Estimated by a model fitted to DFT

Task: estimate the surrogate r2SCAN+rVV10 result for TaB2(10-12)/YMg(100).
Answer: work of separation 3.4 J m-2

Task: estimate the surrogate r2SCAN+rVV10 result for PdSi(011)/Pt2Si(101).
Answer: work of separation 2.5 J m-2

Task: estimate the surrogate r2SCAN+rVV10 result for LaZn(111)/IrO2(101).
Answer: work of separation 4.4 J m-2

Task: estimate the surrogate r2SCAN+rVV10 result for HfIr3(100)/TiRu(100).
Answer: work of separation 6.3 J m-2

Q: What does surrogate r2SCAN+rVV10 give for P4/mmm CuAu(110) on Fm-3m Mg2Sn(111) (remark: this method failed a lab check: work of separation)?
A: The work of separation is 1.7 J m-2.

Task: estimate the surrogate r2SCAN+rVV10 result for Ti9Se2(100)/TlInS2(0001) (remark: this method failed a lab check: work of separation).
Answer: work of separation 1.6 J m-2

Task: estimate the surrogate r2SCAN+rVV10 result for Tc(0001)/Au(110).
Answer: work of separation 3.2 J m-2

Task: estimate the surrogate r2SCAN+rVV10 result for BaSnO3(100)/Sb2Se3(101).
Answer: work of separation 0.6 J m-2

Q: What does surrogate r2SCAN+rVV10 give for Ni(001) on MoB(110) (α-MoB structure) (remark: this method has passed no lab check, and failed one on pairs that react)?
A: The work of separation is 4.3 J m-2.

Q: What does surrogate r2SCAN+rVV10 give for TaMoN(001)/cubic HfO2(111) (remark: this method failed a lab check: work of separation)?
A: The work of separation is 1.7 J m-2.

Q: What does surrogate r2SCAN+rVV10 give for MoP(10-10)/Hf2N2S(01-11) (remark: this method failed a lab check: work of separation)?
A: The work of separation is 1 J m-2.

Task: estimate the surrogate r2SCAN+rVV10 result for Ni3Si(100)/Ag2O(110) (remark: this method failed a lab check: work of separation).
Answer: work of separation 3 J m-2

Q: What does surrogate r2SCAN+rVV10 give for Ti(0001)/CuAl(001)?
A: The work of separation is 3.8 J m-2.

Task: estimate the surrogate r2SCAN+rVV10 result for Re(0001) on CaO(001) (rock salt structure) (remark: this method failed a lab check: a work of adhesion's change between two substrates).
Answer: work of separation 1.1 J m-2

Q: What does surrogate r2SCAN+rVV10 give for YZn(111)/PdAs2(111)?
A: The work of separation is 3.7 J m-2.

Q: What does surrogate r2SCAN+rVV10 give for CaSe(100)/SiC(110) (F-43m)?
A: The work of separation is 0.6 J m-2.